rhombohedral La4InS3 (R-3m) by ML-r2SCAN -> bulk modulus 69 GPa
cubic YNi2SnPd2 (P-43m), (310) surface plane by ML-RPBE -> adsorption energy of H by RPBE -0.49 eV
monoclinic BaSr2HoAl2O8 (C2/c) by ML-HSE06 (remark: 4f levels left out) -> estimated band gap 1.69 eV
orthorhombic Rb5SiBiAs2 (Pnma) by ML-r2SCAN -> mean lattice thermal conductivity with one isotope of each element at 300 K by the Boltzmann equation in r2SCAN 0.303 W/(m K)
cubic C(100)/β-Ba2TiO4(001) stack by ML-r²SCAN+rVV10 with HSE06 band edges -> valence offset (film less substrate) 0.79 eV
orthorhombic Mg6TaInGa (Pmmn) by ML-r2SCAN -> formation energy -0.02 eV per atom
monoclinic Y6Co2Rh (C2/m) by ML-r2SCAN -> shear modulus 23.0 GPa
Ti3Pt (Im-3m) by ML-r²SCAN+rVV10 -> formation energy -0.60 eV per atom
rhombohedral silicon carbide (R-3), N_C by ML-r2SCAN (remark: further charges may be stable) -> transition level above valence band (+1/0) 2.77 eV
NH4Ho(SO4)2·H2O (P21/c) by ML-r2SCAN -> hole mass 18.2 m_e
monoclinic Sr2Sn3Se6S (P21/c) by ML-r²SCAN+rVV10 -> hole mass 1.22 m_e
monoclinic Cd3AsCl3 (Pm) by ML-TASK -> estimated band gap 2.28 eV